Q: What does ML-r²SCAN give for Cs2Cu3SnF12 (cesium copper tin fluoride) [R-3m, #166]?
A: The energy offset ΔE to the next same-spin valence band is 0.042 eV.

Q: What does ML-r2SCAN+rVV10 give for Ca2EuSbCl3 [P4/mmm]?
A: The energy offset ΔE to the next same-spin valence band is 0.002 eV.

Task: estimate the ML-r²SCAN result for CsPaUO6 [Imma].
Answer: energy offset ΔE to the next same-spin valence band 0.062 eV

Task: estimate the ML-r2SCAN+U result for NiMn6WO12 (nickel manganese tungsten oxide) [P-3m1, #164].
Answer: energy offset ΔE to the next same-spin valence band 0.013 eV

Task: estimate the ML-r2SCAN+U result for Cs14K28Mn6O27 [Cc].
Answer: energy offset ΔE to the next same-spin valence band 0.006 eV

Q: What does ML-r2SCAN+U give for Ni2MnSnO6 (nickel manganese tin oxide) [R3, #146]?
A: The energy offset ΔE to the next same-spin valence band is 0.004 eV.

Task: estimate the ML-r2SCAN+U result for NaSnVO4 [C2/c].
Answer: energy offset ΔE to the next same-spin valence band 0.014 eV

Q: What does ML-r²SCAN give for Ca3NpO6 (calcium neptunium oxide) [C2/m, #12]?
A: The energy offset ΔE to the next same-spin valence band is 0.654 eV.

Q: What does ML-r2SCAN+U give for Mg2Mn5Zn3O10 [C2/m]?
A: The energy offset ΔE to the next same-spin valence band is 0.004 eV.

Task: estimate the ML-r2SCAN+rVV10 result for K2CeSc2Tl3S11 [P-1, #2].
Answer: energy offset ΔE to the next same-spin valence band 0.074 eV

Q: What does ML-r²SCAN give for Al4Mo2O9 (aluminum molybdenum oxide) [Pba2, #32]?
A: The energy offset ΔE to the next same-spin valence band is 0.006 eV.

Q: What does ML-r2SCAN+U give for Rb3CrF6 (rubidium chromium fluoride) [Pm, #6]?
A: The energy offset ΔE to the next same-spin valence band is 0.000 eV.